NbGdO4 in Fd-3m, no. 227, vacancy-mediated Gd self-diffusion, ion charge: 3, path: the easiest
functional: ML-r²SCAN on a learned potential's paths
migration barrier: 2.88 eV

Y4Si2PO8Cl in P21/m, no. 11
functional: ML-r2SCAN meta-GGA
hole effective mass m_p*: 2.28 mₑ

Zn0.125Mg0.875S0.875Te0.125/In0.3125Al0.6875As0.25P0.75 heterostructure grown on Ge(001)
functional: ML-HSE06 with spin–orbit coupling
remark: this method failed a lab check
barrier height for holes going from Zn0.125Mg0.875S0.875Te0.125 to In0.3125Al0.6875As0.25P0.75: -0.98 eV

Fm-3m NaBr(100) on F-43m ScNiSb(110)
functional: ML-r²SCAN+rVV10 with HSE06 band edges
barrier height for holes going from NaBr to ScNiSb: -4.51 eV

BaSrIn2Se5 in Cmcm, Ba vacancy, in the growth that favours it most
functional: ML-r²SCAN with HSE06 band edges
remark: further charges may be stable
ΔH_f (E_F = E_VBM + E_g/2): 1.26 eV

Mg3CN3 in P63/mmc, no. 194, substitutional F on the N site (F_N), in the growth regime where the defect forms most readily
functional: ML-r²SCAN with HSE06 band edges
remark: further charges may be stable
ΔH_f (E_F = E_VBM + E_g/2): 1.22 eV

Au3Hf/a-SiO2
functional: ML-r2SCAN meta-GGA
remark: a learned potential made the glass; this method failed a lab check
gate electrode EWF: 4.32 eV

FeSc4Sb in C2/c, no. 15, iron–scandium anti-site defect pair, charge: 0
functional: ML-r2SCAN meta-GGA
formation energy of a pair of neighbouring anti-site defects: 2.15 eV

GeAsTeSe glass (atomic ratio Ge:As:Te:Se = 23:28:34:15)
functional: ML-r²SCAN+D3
remark: a learned potential made the glass
formation energy per atom: 0.04 eV per atom

WHfBaO6(110) in P312, no. 149, from the bulk band edges
functional: ML-HSE06 hybrid DFT
E_vac − E_VBM: 7.91 eV

MgAg2GeS4 in I-4, no. 82, substitutional Al on the Mg site (Al_Mg)
functional: ML-r²SCAN with HSE06 band edges
remark: further charges may be stable
(+1/0) CTL above the VBM: 2.34 eV

TiCr3Te8 in P-3m1, no. 164
functional: ML-r²SCAN+rVV10
predicted band gap: 0.00 eV